At the ML-HSE06 with spin–orbit coupling level, CdTe/Hg0.125Cd0.875Te on CdTe(110) (remark: this method failed a lab check) shows a hole barrier from the first layer into the second of -0.07 eV.
According to ML-HSE06 with spin–orbit coupling, the In0.3125Ga0.6875As0.75P0.25–Ge heterointerface, pseudomorphic on In0.625Ga0.375P(110) (remark: this method failed a lab check) has a hole barrier from the first layer into the second of -0.65 eV.
At the ML-HSE06 with spin–orbit coupling level, the In0.0625Al0.125Ga0.8125As–AlSb heterointerface, pseudomorphic on GaAs(001) (remark: this method failed a lab check) shows a hole barrier from the first layer into the second of -0.77 eV.
At the ML-HSE06 with spin–orbit coupling level, In0.75Ga0.25As0.8125P0.1875/GaP0.0625Sb0.9375 on InP(001) (remark: this method failed a lab check) shows a hole barrier from the first layer into the second of -0.79 eV.